Machine-learning estimates, not calculations

- cubic CdS(110)/InSe(0001) (P6₃/mmc): estimated r2SCAN+rVV10 work of separation W_sep 0.22 J m-2
- Fm-3m Ag(100) on P4/mmm CuAu(001): estimated r2SCAN+rVV10 work of separation W_sep 3.26 J m-2
- cubic RuAl(110)/α-Ti₃SiC₂(0001): estimated r2SCAN+rVV10 work of separation W_sep 5.03 J m-2
- cubic YbHg(111)/B2 TbMg(100): estimated r2SCAN+rVV10 work of separation W_sep 2.1 J m-2
- zircon-type CaCrO₄(100)/rhombohedral BaSnF₆(112̄0): estimated r2SCAN+rVV10 work of separation W_sep 0.4 J m-2
- P63/mmc Ta2AlC(0001) on I4/m Ga2Te5(121): estimated r2SCAN+rVV10 (remark: this method failed a lab check: work of separation) work of separation W_sep 3.07 J m-2
- hexagonal LiPd(101̄1)/tetragonal TaTe₄(100): estimated r2SCAN+rVV10 work of separation W_sep 1.5 J m-2
- hexagonal Ti(0001)/B1 NaI(110): estimated r2SCAN+rVV10 (remark: this method failed a lab check: work of separation) work of separation W_sep 0.82 J m-2